Machine-learning estimates, not calculations

P-3m1 Ta2C(10-10) on P-3m1 HfSe2(0001) / estimated r²SCAN+rVV10 (remark: this method failed a lab check: work of separation) / work of separation: 1.81 J/m2
cubic Na2Te(111) deposited on trigonal AlAsO4(0001) / estimated r²SCAN+rVV10 / work of separation: 0.71 J/m2
tetragonal VNi3(101) deposited on orthorhombic TaIrTe4(001) / estimated r²SCAN+rVV10 / work of separation: 1.97 J/m2
P4/mmm MnPt(101) on R-3m HgIn(10-14) / estimated r²SCAN+rVV10 / work of separation: 2 J/m2
P63/mmc Er(10-10) on R-3m PdCoO2(01-15) / estimated r²SCAN+rVV10 / work of separation: 4.84 J/m2
monoclinic CuAl(001) deposited on cubic TiCoSb(110) / estimated r²SCAN+rVV10 (remark: this method failed a lab check: work of separation) / work of separation: 2.53 J/m2
orthorhombic TiSi(110) deposited on cubic SrO(100) / estimated r²SCAN+rVV10 (remark: this method failed a lab check: work of separation) / work of separation: 1.08 J/m2
tetragonal Ta2Si(101) deposited on cubic HoN(100) / estimated r²SCAN+rVV10 (remark: this method failed a lab check: work of separation) / work of separation: 2.6 J/m2
R-3 YI3(0001) on R3m MoS2(0001) / estimated r²SCAN+rVV10 / work of separation: 0.24 J/m2
tetragonal FePd(101) deposited on cubic Co2FeAl(111) / estimated r²SCAN+rVV10 / work of separation: 3.88 J/m2
Ca(001) deposited on Li2CO3(001) (zabuyelite type) / estimated r²SCAN+rVV10 (remark: this method failed a lab check: a work of adhesion's change between two substrates) / work of separation: 0.62 J/m2
rhombohedral Ba2NF(0001) deposited on cubic KZnF3(100) / estimated r²SCAN+rVV10 / work of separation: 0.91 J/m2
orthorhombic Nb2C(100) deposited on rhombohedral NiS(11-20) / estimated r²SCAN+rVV10 / work of separation: 3.04 J/m2
cubic YbIn(111) deposited on rhombohedral B6P(0001) / estimated r²SCAN+rVV10 (remark: this method failed a lab check: work of separation) / work of separation: 2.88 J/m2
I41/amd Mo2N(001) on Pnnm CaBr2(100) / estimated r²SCAN+rVV10 (remark: this method failed a lab check: work of separation) / work of separation: 0.61 J/m2
cubic ZnAl2O4(110) deposited on cubic CsCl(110) / estimated r²SCAN+rVV10 / work of separation: 0.6 J/m2
orthorhombic TaIrTe4(001) deposited on cubic Yb(111) / estimated r²SCAN+rVV10 / work of separation: 1.57 J/m2
I-4 Ni3P(100) on Pm-3m CsBr(110) / estimated r²SCAN+rVV10 (remark: this method failed a lab check: work of separation) / work of separation: 0.56 J/m2
cubic KCl(100) deposited on orthorhombic RuSb2(010) / estimated r²SCAN+rVV10 / work of separation: 0.24 J/m2
I4/mcm Hf2Ge(112) on I4/mmm Ca4P2O(101) / estimated r²SCAN+rVV10 (remark: this method failed a lab check: work of separation) / work of separation: 1.47 J/m2
cubic Th(100) deposited on hexagonal WC(11-20) / estimated r²SCAN+rVV10 / work of separation: 3.79 J/m2
Ce(111) on TaC(001) (rock salt structure) / estimated r²SCAN+rVV10 (remark: this method has passed no lab check, and failed one on pairs that react) / work of separation: 2.76 J/m2
monoclinic Bi2In4S9(100) deposited on cubic BeTe(100) / estimated r²SCAN+rVV10 / work of separation: 0.55 J/m2
cubic PrCd(110) deposited on tetragonal Tb2O2Te(103) / estimated r²SCAN+rVV10 (remark: this method failed a lab check: work of separation) / work of separation: 1.44 J/m2
orthorhombic IrSi(011) deposited on hexagonal LaCu2(0001) / estimated r²SCAN+rVV10 / work of separation: 2.9 J/m2
cubic UO3(100) deposited on cubic CaSe(100) / estimated r²SCAN+rVV10 / work of separation: 0.64 J/m2
cubic Fe3O4(110) deposited on cubic AlAs(110) / estimated r²SCAN+rVV10 (remark: this method failed a lab check: work of separation) / work of separation: 1.52 J/m2
rhombohedral Bi(01-12) deposited on hexagonal InGaO3(10-12) / estimated r²SCAN+rVV10 (remark: this method failed a lab check: work of separation) / work of separation: 0.89 J/m2
Fd-3m PrMg2(100) on P4/nmm NaMgAs(101) / estimated r²SCAN+rVV10 (remark: this method failed a lab check: work of separation) / work of separation: 1.19 J/m2
cubic NdB6(111) deposited on rhombohedral CaPtF6(01-12) / estimated r²SCAN+rVV10 (remark: this method failed a lab check: work of separation) / work of separation: 1.82 J/m2
cubic Nb3Al2C(100) deposited on rhombohedral Bi4Se3(0001) / estimated r²SCAN+rVV10 / work of separation: 1.79 J/m2
Pmmn TaNi3(001) on Pmmn RuB2(110) / estimated r²SCAN+rVV10 / work of separation: 4.46 J/m2